{"compound": "Li5P3Sn", "space_group": "C2/c", "method": "ML-DFT-r2SCAN", "compression modulus [GPa]": 41}
{"compound": "ruthenium diboride (RuB2)", "space_group": "Pnma", "method": "ML-DFT-r2SCAN", "ion-clamped dielectric constant": 25}
{"compound": "CoCuLaMg", "space_group": "R3m", "method": "ML-DFT-r2SCAN", "unscreened plasma frequency [eV]": 2.9}
{"compound": "crystalline MoNbC2 in contact with amorphous SiO2", "method": "ML-DFT-r2SCAN", "remark": "a learned potential made the glass; this method failed a lab check", "effective work function [eV]": 4.2}
{"compound": "tetragonal BiOCl(001)/orthorhombic BaSiN2(010) heterojunction", "method": "ML-r²SCAN+rVV10 with HSE06 band edges", "hole barrier from the film into the substrate [eV]": -3.3}
{"compound": "L10 MnPt(101) contact on trigonal CaMg2As2(0001)", "method": "ML-r²SCAN+rVV10 with HSE06 band edges", "remark": "this method failed a lab check", "n-type barrier height [eV]": 0.9}
{"compound": "Tl3Fe3Br5Cl10", "space_group": "P-1", "method": "ML-r²SCAN+U+rVV10", "estimated energy gap [eV]": 0.9}
{"compound": "Ba5ZrTi4O15", "space_group": "Cmm2", "system": "at 300 K", "method": "ML-DFT-r2SCAN", "kL (no isotope scattering) [W/(m·K)]": 4}
{"compound": "Co2CrSi2Tc", "space_group": "Pmc21", "method": "ML-DFT-r2SCAN", "estimated energy gap [eV]": 0.0}
{"compound": "Cr", "space_group": "Im-3m", "system": "neutral Cr vacancy, Cr-rich", "method": "ML-DFT-r2SCAN", "formation energy E_f [eV]": 2.9}
{"compound": "F7GaK2Zn", "space_group": "Imma", "system": "one gallium and one zinc atom with their lattice sites swapped, charge: 0", "method": "ML-DFT-r2SCAN", "antisite pair formation energy (nearby sites) [eV]": 0.3}
{"compound": "ordered Ge0.625Sn0.375 (10-10)", "space_group": "P63/mcm", "method": "ML-DFT-r2SCAN", "work function [eV]": 4.4}
{"compound": "non-crystalline HfO2–BaO–Al2O3 (87.8 mol% HfO2, 10.2 mol% BaO, 2 mol% Al2O3)", "method": "ML-r²SCAN with HSE06's shift", "remark": "a learned potential made the glass; this method failed a lab check", "estimated E_Tauc [eV]": 5.5}
{"compound": "CaCuInLa", "space_group": "Imm2", "method": "ML-DFT-HSE06", "estimated energy gap [eV]": 0.0}
{"compound": "B4Rh5Sr2 (100)", "space_group": "Cmmm", "method": "ML-DFT-r2SCAN", "work function [eV]": 3.1}
{"compound": "non-crystalline Ge50Sb23Te4Se23 (at.%)", "method": "an ML model of a learned potential", "mass per unit volume [g cm⁻³]": 5.1}
{"compound": "C14H12N2O5", "space_group": "P-1", "system": "at 300 K", "method": "ML-r²SCAN+rVV10", "kL (no isotope scattering) [W/(m·K)]": 1.6}
{"compound": "I41/amd CaCrO4(101) on F-43m InAs(110)", "method": "ML-r²SCAN+rVV10 with HSE06 band edges", "hole barrier from the film into the substrate [eV]": -3.1}
{"compound": "Tc3Ir in contact with amorphous SiO2", "method": "ML-DFT-r2SCAN", "remark": "a learned potential made the glass; this method failed a lab check", "effective work function [eV]": 4.3}
{"compound": "amorphous Sb61Al21Y18 oxynitride with 18% N", "method": "ML-DFT-HSE06", "remark": "a learned potential made the glass", "estimated bandgap with tail states [eV]": 3.2}
{"compound": "ordered CdGe0.5Si0.5As2", "space_group": "I-4", "system": "Tm substitutional on Cd", "method": "ML-DFT-HSE06", "remark": "further charges may be stable; 4f levels left out", "charge-state transition level (1+/0) referenced to the VBM [eV]": 1.0}
{"compound": "Cd(IO3)2", "space_group": "C2/c", "method": "ML-r²SCANh", "static dielectric constant κ": 10}
{"compound": "Li2Mg3ScPt15", "space_group": "Amm2", "method": "ML-DFT-r2SCAN", "unscreened plasma frequency [eV]": 4.3}
{"compound": "NbCr2/AlN(000-1) interface", "method": "ML-DFT-r2SCAN", "interfacial energy σ [J m⁻²]": 2.7}